Rough figures, taken from calculations and perturbed at random

Task: estimate the approximate HSE06 result for the Sr_Hf-Y_Hf pair in Hf0.5Zr0.5O2 in hafnia's polar orthorhombic form, with Hf and Zr in alternate (001) planes (remark: the host may rearrange around Sr_Hf–Y_Hf(+2); the host may rearrange around Sr_Hf–Y_Hf(+1)).
Answer: thermodynamic +2/+1 level above the valence band 0.08 eV

Q: What does approximate r2SCAN give for diffusing Sn interstitials carrying total charge 0 in AlAs (zinc-blende)?
A: The long-range migration barrier (in all three dimensions) is 0.37 eV.

Q: What does approximate HSE06 give for a complex of a V_S vacancy and a V_Zn vacancy in zinc-blende ZnS (F-43m)?
A: The binding energy (positive if they attract) (between neutral defects) is 3.24 eV.

Q: What does approximate r2SCAN give for Ge migration by the vacancy mechanism in In2O3 (Ia-3) (bixbyite, on In's site, paired with a vacancy of In, charge -2)?
A: The migration enthalpy (in all three dimensions) is 1.82 eV.

Q: What does approximate HSE06 give for a nearest-neighbor pair of N on the O site and Ge substituting for La in hexagonal La2O3 (remark: the host may rearrange around Ge_La–N_O(-2))?
A: The binding energy (positive if they attract) (Ge_La(-1) + N_O(-1) → Ge_La–N_O(-2)) is 0.76 eV.

Q: What does approximate HSE06 give for the Zn_Ga substitutional defect immediately neighbouring a single Li interstitial in β-Ga2O3?
A: The binding energy of the complex formed via Zn_Ga(-1) + Li_i(+1) → Zn_Ga–Li_i(0) is 0.84 eV.

Task: estimate the approximate HSE06 result for phosphorus replacing a silicon atom next to interstitial oxygen in α-quartz SiO2 (P3221).
Answer: binding energy (positive if they attract) (P_Si(+1) + O_i(-1) → P_Si–O_i(0)) 1.1 eV

Task: estimate the approximate HSE06 result for Ca on Hf's site next to S on O's site in monoclinic HfO2.
Answer: stabilization energy of the pair in Ca_Hf(-2) + S_O(0) → Ca_Hf–S_O(-2) 0.6 eV